CuBi2SbO6 in P21/c, manganese atom occupying a copper lattice site, at the chemical potential limit most favorable to the defect | ML-r2SCAN with HSE06 band edges (remark: further charges may be stable) | formation energy ΔEf with the Fermi level at the center of the bandgap 1.01 eV
Ti4MgN5 in Immm | ML-r2SCAN, from the Fermi surface | ⟨ωp⟩ 5.07 eV
Im-3m Na(110) on Fm-3m SrO(100) | ML-r2SCAN+rVV10 (remark: this method failed a lab check) | work of interfacial separation 0.35 J m-2
Au2Pt7Ru6La3Ca5 in P1, (2-11) facet | ML-r2SCAN | E_surf 1.30 J m-2
Th3CeO8 in Pmmm | ML-r2SCAN (remark: without LO-TO splitting) | highest optical phonon frequency at Γ 573 1/cm
In0.5Al0.5As0.625Sb0.375/Al0.25Ga0.75As0.0625Sb0.9375 on Al0.125Ga0.875Sb(001) | ML-HSE06 + spin-orbit coupling (remark: this method failed a lab check) | barrier height for holes going from In0.5Al0.5As0.625Sb0.375 to Al0.25Ga0.75As0.0625Sb0.9375 -0.39 eV
Sr10Ca2Ni2Ge2Au5 in Pm-3m | ML-r2SCAN | resistivity ρ at 300 K 69 μΩ cm
Ra2Y2O5 in C2/m, O vacancy | ML-DD-RSH-CAM (remark: further charges may be stable) | (+/0) charge transition level above the VBM 4.67 eV
Zr5Al10B19 in P-6, (24-61) surface | ML-r2SCAN | work function Φ 4.14 eV
Pm-3m YPt3(111) on P4/ncc Sr3SiO5(110) | ML-r2SCAN+rVV10 with HSE06 band edges (remark: this method failed a lab check) | φBn 3.13 eV
PtSr2N2 in Immm, neutral nitrogen vacancy defect, N-rich limit | ML-r2SCAN | energy of formation 1.68 eV
junction between Ba0.5Sr0.5ZrO3 and KTa0.5Nb0.5O3 (substrate: PbSnO3(001)) | an ML model of a dielectric-dependent hybrid + spin-orbit coupling (remark: this method failed a lab check) | barrier height for holes going from Ba0.5Sr0.5ZrO3 to KTa0.5Nb0.5O3 -0.53 eV
IrSi2 in C2/m, (001) facet | ML-r2SCAN | work function Φ 4.89 eV
PdKCl3 in Pnma, at 300 kelvin | ML-r2SCAN+U | lattice thermal conductivity κl in the absence of isotopic disorder 0.71 W m-1 K-1
lead titanate in I4/m, cobalt atom occupying a titanium lattice site | ML-HSE06 (remark: further charges may be stable) | (+/0) charge transition level above the VBM 0.12 eV
Th13P14 in R-3m | ML-r2SCAN | bulk elastic modulus 105 GPa